compound; theory; remark; reversible work per unit area to separate the interface into two free surfaces [J m-2]
Y(0001) on top of CaF2(110); ML-r2SCAN+rVV10; this method failed a lab check; 0.9